Estimated by a model fitted to DFT

With ML-r2SCAN+rVV10, we obtain for the orthorhombic ZrO2(210)/orthorhombic Zn2PN3(100) interface a work of separation of 1.84 J m⁻².

With ML-r2SCAN+rVV10, we obtain for the hexagonal TaB2(0001)/hexagonal NbSe2(0001) interface a work of separation of 2.5 J m⁻².

Calculations on NiAl(110) on SiC(110) (zinc blende structure) with ML-r2SCAN+rVV10 (remark: this method failed its lab check) yield a work of separation of 2.85 J m⁻².

Calculations on the TaN(10-10) (P-6m2)/hexagonal SrCuAs(10-12) interface with ML-r2SCAN+rVV10 (remark: this method failed a lab check: work of separation) yield a work of separation of 1.21 J m⁻².

With ML-r2SCAN+rVV10, we obtain for Nb-ended NbB2(0001) (aluminium diboride type) covered by Ba(110) (remark: this method has passed no lab check, and failed one on pairs that react) a work of separation of 1.82 J m⁻².

With ML-r2SCAN+rVV10, we obtain for P-421c Pd4S(100) on Fm-3m HfC(100) a work of separation of 2.93 J m⁻².

With ML-r2SCAN+rVV10, we obtain for the hexagonal Ta3AlC2(0001)/cubic PdSb2(111) interface a work of separation of 3.33 J m⁻².

Calculations on the rhombohedral Ba3As2O8(01-12)/cubic GaN(110) interface with ML-r2SCAN+rVV10 yield a work of separation of 1.09 J m⁻².

Calculations on the hexagonal CdSe(0001)A/trigonal CaZn2As2(10-11) interface with ML-r2SCAN+rVV10 yield a work of separation of 0.55 J m⁻².

Calculations on the cubic Co2MnGe(110)/monoclinic TaSe3(10-2) interface with ML-r2SCAN+rVV10 yield a work of separation of 1.33 J m⁻².

With ML-r2SCAN+rVV10, we obtain for the cubic Cr(100)/hexagonal LiNbO2(0001) interface (remark: this method failed a lab check: work of separation) a work of separation of 0.53 J m⁻².

With ML-r2SCAN+rVV10, we obtain for the orthorhombic MoGe2(001)/cubic Li3Sb(110) interface (remark: this method failed a lab check: work of separation) a work of separation of 1.87 J m⁻².

Calculations on the cubic ScSe(100)/tetragonal Hf3Te2(001) interface with ML-r2SCAN+rVV10 yield a work of separation of 0.61 J m⁻².

With ML-r2SCAN+rVV10, we obtain for Fm-3m MgS(100) on F-43m BN(100) a work of separation of 2.16 J m⁻².

Calculations on F-43m InP(100) on Fd-3m C(100) with ML-r2SCAN+rVV10 yield a work of separation of 3.73 J m⁻².

With ML-r2SCAN+rVV10, we obtain for the cubic Cs(100)/hexagonal Ho(0001) interface a work of separation of 0.61 J m⁻².